Surrogate-model predictions

When tantalum(100) on AgYTe2(001) is calculated with estimated r²SCAN+rVV10 (remark: this method failed a lab check: work of separation), the work of separation is 1.85 J m-2. We ran estimated r²SCAN+rVV10 on TbHg(100) on Nb3Si2(111) and found that its work of separation is 3.03 J m-2.